# Output of a DFT surrogate for known or invented materials (not calculations)

La4Sr5Sc2 (C2/m, monoclinic) by ML-r2SCAN meta-GGA → rms Fermi velocity 1.93 ×10⁵ m/s
ZnIrAg (Cmcm) by ML-r2SCAN meta-GGA → rms Fermi velocity 6.17 ×10⁵ m/s
Ti5Ga2As (I4/mcm, tetragonal) by ML-r2SCAN meta-GGA → rms Fermi velocity 2.01 ×10⁵ m/s
Mg2LaNi (P4mm, tetragonal) by ML-r2SCAN meta-GGA → rms Fermi velocity 4.49 ×10⁵ m/s
HfVZn2 (Cmcm, orthorhombic) by ML-r2SCAN meta-GGA → rms Fermi velocity 2.99 ×10⁵ m/s
V2CrIr9 (P4/mmm, tetragonal) by ML-r2SCAN meta-GGA → rms Fermi velocity 4.74 ×10⁵ m/s
Zr6Fe4Si3Mo2 (P-1, triclinic) by ML-r2SCAN meta-GGA → rms Fermi velocity 1.88 ×10⁵ m/s
Ba5V2Zn3Pd10 (P3m1) by ML-r2SCAN meta-GGA → rms Fermi velocity 2.66 ×10⁵ m/s
Y6Al2Ni18Ir9Pd (P31m, trigonal) by ML-r2SCAN meta-GGA → rms Fermi velocity 2.07 ×10⁵ m/s
FeAg2Au2 (C2/m, monoclinic) by ML-r2SCAN meta-GGA → rms Fermi velocity 7.38 ×10⁵ m/s
BaY2 (I4/mmm, tetragonal) by ML-r2SCAN meta-GGA → rms Fermi velocity 2.76 ×10⁵ m/s
Zn6PdSi (Pm-3, cubic) by ML-r2SCAN meta-GGA → rms Fermi velocity 8.0 ×10⁵ m/s
Ga2IrSi (P2_1/m, monoclinic) by ML-r2SCAN meta-GGA → rms Fermi velocity 7.16 ×10⁵ m/s
HfW7 (C2/m, monoclinic) by ML-r2SCAN meta-GGA → rms Fermi velocity 7.40 ×10⁵ m/s
Ni3BiSb2 (Cmcm, orthorhombic) by ML-r2SCAN meta-GGA → rms Fermi velocity 5.82 ×10⁵ m/s
Ti7Cr7FeSi31 (R-3, rhombohedral) by ML-r2SCAN meta-GGA → rms Fermi velocity 2.15 ×10⁵ m/s
YAgPtIn2 (P4/nmm, tetragonal) by ML-r2SCAN meta-GGA → rms Fermi velocity 6.76 ×10⁵ m/s
HfTiMoPt (F-43m, cubic) by ML-r2SCAN meta-GGA → rms Fermi velocity 4.42 ×10⁵ m/s
LaPtGaAl2 (I4mm, tetragonal) by ML-r2SCAN meta-GGA → rms Fermi velocity 6.27 ×10⁵ m/s
Th3Au4 (R-3, rhombohedral) by ML-r2SCAN meta-GGA → rms Fermi velocity 2.38 ×10⁵ m/s
Sc4SnPd2 (R-3m, rhombohedral) by ML-r2SCAN meta-GGA → rms Fermi velocity 2.89 ×10⁵ m/s
CaHf2P2 (R-3m, rhombohedral) by ML-r2SCAN+rVV10 → rms Fermi velocity 4.26 ×10⁵ m/s
TiSiSb (Fddd) by ML-r2SCAN meta-GGA → rms Fermi velocity 4.73 ×10⁵ m/s
PrTiGa (Pnma) by ML-r2SCAN meta-GGA → rms Fermi velocity 1.98 ×10⁵ m/s
La5Y4MgGa4Co (P4mm, tetragonal) by ML-r2SCAN meta-GGA → rms Fermi velocity 2.67 ×10⁵ m/s
Zn12MgGa3 (P4/mmm) by ML-r2SCAN meta-GGA → rms Fermi velocity 13.4 ×10⁵ m/s
In3GaAu2 (Cmmm, orthorhombic) by ML-r2SCAN meta-GGA → rms Fermi velocity 11.6 ×10⁵ m/s
Sc5Ga6 (Cmmm, orthorhombic) by ML-r2SCAN meta-GGA → rms Fermi velocity 3.64 ×10⁵ m/s
ZrBi (P2_13, cubic) by ML-r2SCAN meta-GGA → rms Fermi velocity 5.29 ×10⁵ m/s
MgIn2Ga11Pt6 (Immm, orthorhombic) by ML-r2SCAN meta-GGA → rms Fermi velocity 7.04 ×10⁵ m/s
α-UB2C by ML-r2SCAN meta-GGA → rms Fermi velocity 2.14 ×10⁵ m/s
Hf2VCr3 (P4/mmm) by ML-r2SCAN meta-GGA → rms Fermi velocity 2.92 ×10⁵ m/s